Surrogate-model predictions

the rock-salt ThSe(100)/tetragonal TaMoN(001) interface was studied in surrogate r2SCAN+rVV10, where its W_sep equals 1.5 J/m².
the rhombohedral KNdTe2(10-11)/cubic MgS(100) interface was studied in surrogate r2SCAN+rVV10, where its W_sep equals 0.2 J/m².
Within surrogate r2SCAN+rVV10, Pm-3m SrHg(110) on R-3m KYS2(0001) (remark: this method failed a lab check: work of separation) is found to have a W_sep of 0.5 J/m².
Fm-3m Ir2P(100) on P4/mmm MnPt(001) was studied in surrogate r2SCAN+rVV10, where its W_sep equals 6.3 J/m².
the orthorhombic ZnSiN2(010)/rhombohedral Ga2O3(01-12) interface was studied in surrogate r2SCAN+rVV10, where its W_sep equals 3.3 J/m².
the cubic Nb3Ge(111)/rhombohedral Bi2GeTe4(0001) interface was studied in surrogate r2SCAN+rVV10 (remark: this method failed a lab check: work of separation), where its W_sep equals 2.2 J/m².
the half-Heusler TaRuSb(100)/cubic InP(110) interface was studied in surrogate r2SCAN+rVV10, where its W_sep equals 1.8 J/m².
the anti-ThCr2Si2-type La2BiO2(101)/fcc Pd(110) interface was studied in surrogate r2SCAN+rVV10, where its W_sep equals 2.7 J/m².
Within surrogate r2SCAN+rVV10, the hexagonal Hf(0001)/tetragonal NbAs(101) interface is found to have a W_sep of 3.8 J/m².
the cubic ScPt3(100)/hexagonal WS2(0001) interface was studied in surrogate r2SCAN+rVV10 (remark: this method failed a lab check: work of separation), where its W_sep equals 1.3 J/m².
Within surrogate r2SCAN+rVV10, the CsCl-type NdZn(111)/half-Heusler YPtSb(110) interface (remark: this method failed a lab check: work of separation) is found to have a W_sep of 2.1 J/m².
Within surrogate r2SCAN+rVV10, P63/mcm Sc5Ge3(10-10) on P63/mmc Re(10-10) is found to have a W_sep of 4 J/m².
P63/mmc Os(0001) on F-43m AlAs(100) was studied in surrogate r2SCAN+rVV10 (remark: this method failed a lab check: work of separation), where its W_sep equals 3 J/m².
Within surrogate r2SCAN+rVV10, the AlB2-type YSi2(10-10)/fluorite CaF2(110) interface (remark: this method failed a lab check: work of separation) is found to have a W_sep of 0.4 J/m².
P6/mmm YSi2(10-10) on R-3m Sr2NBr(0001) was studied in surrogate r2SCAN+rVV10 (remark: this method failed a lab check: work of separation), where its W_sep equals 0.3 J/m².
Within surrogate r2SCAN+rVV10, the fluorite ThO2(111)/orthorhombic OsAs2(010) interface is found to have a W_sep of 0.6 J/m².
Within surrogate r2SCAN+rVV10, the orthorhombic NiGe(001)/cubic PrN(100) interface (remark: this method failed a lab check: work of separation) is found to have a W_sep of 1.4 J/m².
the cubic ScPt(111)/tetragonal WSi2(110) interface was studied in surrogate r2SCAN+rVV10, where its W_sep equals 3.7 J/m².
the TiSi2(001) [Fddd]/hexagonal Y5Ge3(10-10) interface was studied in surrogate r2SCAN+rVV10, where its W_sep equals 2.6 J/m².
the C15 ScNi2(110)/CsCl-type PrCd(111) interface was studied in surrogate r2SCAN+rVV10, where its W_sep equals 2.9 J/m².
Within surrogate r2SCAN+rVV10, the CaCu5-type YCo5(0001)/trigonal Ge2As2Te5(0001) interface (remark: this method failed a lab check: work of separation) is found to have a W_sep of 1.8 J/m².
Within surrogate r2SCAN+rVV10, Fd-3m YPt2(110) on Pnma ZrPtGe(100) is found to have a W_sep of 4 J/m².
the rhombohedral PtTe(0001)/cubic Cs2GeF6(111) interface was studied in surrogate r2SCAN+rVV10 (remark: this method failed a lab check: work of separation), where its W_sep equals 0.2 J/m².
the Hf(0001)–KMgF3(110) interface was studied in surrogate r2SCAN+rVV10 (remark: this method failed a lab check: a work of adhesion's change between two substrates), where its W_sep equals 1 J/m².